Estimates for ideal, clean interfaces

ScAl<sub>3</sub>(110) on top of MnBi(10-10) / surrogate r²SCAN+rVV10 / work of separation W<sub>sep</sub> 1.8 J m⁻²
HgIn(11-20) on top of PtCoO<sub>2</sub>(0001) / surrogate r²SCAN+rVV10 / work of separation W<sub>sep</sub> 3.2 J m⁻²
Hf<sub>3</sub>AlN(001) on top of TbZn(110) / surrogate r²SCAN+rVV10 / work of separation W<sub>sep</sub> 2.7 J m⁻²
ZrSiSe(001) on top of BaF<sub>2</sub>(111) / surrogate r²SCAN+rVV10 (remark: this method failed a lab check: work of separation) / work of separation W<sub>sep</sub> 0.4 J m⁻²